Machine-learning estimates for real and hypothetical materials:

ML-r²SCAN+rVV10 predicts that one arsenic and one aluminum atom with their lattice sites swapped in AlCu3As2 in Amm2, No. 38 (charge: 0) has an energy cost of swapping two nearby atoms of 1.69 eV.

ML-DFT-r2SCAN predicts that one tin and one palladium atom with their lattice sites swapped in Sn2Pd6Te in P-62m, No. 189 (charge: 0) has an energy cost of swapping two nearby atoms of 1.70 eV.

ML-r²SCAN+rVV10 gives one arsenic and one strontium atom with their lattice sites swapped in Sr2As in I4/mmm, No. 139 (charge: 0) an energy cost of swapping two nearby atoms of 4.13 eV.

ML-DFT-r2SCAN predicts that one silver and one zinc atom with their lattice sites swapped in ZnAgMg in Cmcm, No. 63 (charge: 0) has an energy cost of swapping two nearby atoms of 0.10 eV.

ML-DFT-r2SCAN gives one silver and one tantalum atom with their lattice sites swapped in PdAgTa2 in P4/mmm, No. 123 (charge: 0) an energy cost of swapping two nearby atoms of 0.79 eV.

ML-DFT-r2SCAN gives one chromium and one titanium atom with their lattice sites swapped in Cr3Ti in Pm-3m, No. 221 (charge: 0) an energy cost of swapping two nearby atoms of 0.39 eV.

ML-DFT-r2SCAN gives one gallium and one samarium atom with their lattice sites swapped in Ga3SmO6 in P-1, No. 2 (charge: 0) an energy cost of swapping two nearby atoms of 2.51 eV.

ML-DFT-r2SCAN predicts that As and Sr on each other's sites in K3Sr7As7IF43 in R3c (charge: 0) has an energy cost of swapping two nearby atoms of 1.90 eV.

ML-DFT-r2SCAN predicts that one platinum and one scandium atom with their lattice sites swapped in Pt3Sc in Pm-3m, No. 221 (charge: 0) has an energy cost of swapping two nearby atoms of 3.01 eV.

ML-DFT-r2SCAN gives one gallium and one niobium atom with their lattice sites swapped in Nb2Ga4O11 in P-1, No. 2 (charge: 0) an energy cost of swapping two nearby atoms of 1.01 eV.

ML-DFT-r2SCAN predicts that one zirconium and one nitrogen atom with their lattice sites swapped in Zn3Zr3N in Fd-3m, No. 227 (charge: 0) has an energy cost of swapping two nearby atoms of 6.69 eV.

ML-r²SCAN+U gives one nickel and one silicon atom with their lattice sites swapped in nickel orthosilicate olivine (charge: 0) an energy cost of swapping two nearby atoms of 3.24 eV.

ML-DFT-r2SCAN gives Pd and Ni on each other's sites in V2NiPd6 in Fmmm (charge: 0) an energy cost of swapping two nearby atoms of 0.00 eV.

ML-DFT-r2SCAN predicts that one carbon and one iodine atom with their lattice sites swapped in C7H5O2I in P2_1, No. 4 (charge: 0) has an energy cost of swapping two nearby atoms of 3.51 eV.

ML-DFT-r2SCAN gives one titanium and one strontium atom with their lattice sites swapped in TiHf4Sr23O32 in Cmmm, No. 65 (charge: 0) an energy cost of swapping two nearby atoms of 2.12 eV.

ML-r²SCAN+rVV10 predicts that Cl and H on each other's sites in NbPHCl7 in Pm (charge: 0) has an energy cost of swapping two nearby atoms of 1.77 eV.

ML-r²SCAN+rVV10 predicts that one dysprosium and one selenium atom with their lattice sites swapped in Ni3DySe6 in Cmc2_1, No. 36 (charge: 0) has an energy cost of swapping two nearby atoms of 3.02 eV.

ML-DFT-r2SCAN predicts that one gallium and one silicon atom with their lattice sites swapped in GaNi8Si7 in P-1, No. 2 (charge: 0) has an energy cost of swapping two nearby atoms of -0.02 eV.

ML-DFT-r2SCAN gives one magnesium and one germanium atom with their lattice sites swapped in anticotunnite magnesium germanide (charge: 0) an energy cost of swapping two nearby atoms of 2.41 eV.

ML-DFT-r2SCAN predicts that one silver and one scandium atom with their lattice sites swapped in Sc2AgS4 in Fd-3m, No. 227 (charge: 0) has an energy cost of swapping two nearby atoms of 0.88 eV.

ML-DFT-r2SCAN gives one tin and one nickel atom with their lattice sites swapped in SnCu6Ni in P2_1/m, No. 11 (charge: 0) an energy cost of swapping two nearby atoms of 0.79 eV.

ML-DFT-r2SCAN gives one barium and one manganese atom with their lattice sites swapped in TaMnBa2O6 in C2/c, No. 15 (charge: 0) an energy cost of swapping two nearby atoms of 5.36 eV.

ML-DFT-r2SCAN predicts that Ag and Ba on each other's sites in La3AgBaS7 in P63 (charge: 0) has an energy cost of swapping two nearby atoms of 2.08 eV.

ML-DFT-r2SCAN gives one silver and one tin atom with their lattice sites swapped in AgSnSe2 (silver tin diselenide) in P4/mmm, No. 123 (charge: 0) an energy cost of swapping two nearby atoms of 0.11 eV.